Estimates for ideal, clean interfaces

[surrogate r2SCAN+rVV10] Co₂MnSn(111) with a TiSi₂(010) [Fddd] overlayer: ideal work of separation (W_sep) = 4.2 J/m^2
[surrogate r2SCAN+rVV10] P-62m Pd2Si(0001) on 4H SiC(11-20) (remark: this method failed a lab check: work of separation): ideal work of separation (W_sep) = 2.71 J/m^2